# Values estimated by a neural network for known or invented materials

ML-DFT-r2SCAN run on SrYPrCo2ThO8 in Cm, (111) surface finished: surface energy = 1.04 J/m2